- (100) ordered HgTe0.25S0.75 surface in I-42m: ML-r2SCAN+rVV10 E_vac − EF 5.15 eV
- La6MoO12 in R-3, Y incorporated on the La sublattice (Y_La), in the growth environment that most promotes this defect: ML-r2SCAN with HSE06 band edges (remark: further charges may be stable) defect formation energy at mid-gap 0.27 eV
- Ni in Fm-3m, dilute Fe solute: ML-DFT-r2SCAN heat of solution ΔH_sol from the pure element -0.20 eV
- NaNdTi2O6 in Pmc21, Nd monovacancy (V_Nd): ML-DD-RSH-CAM (remark: further charges may be stable; 4f levels left out) donor level (+/0) above Ev 1.93 eV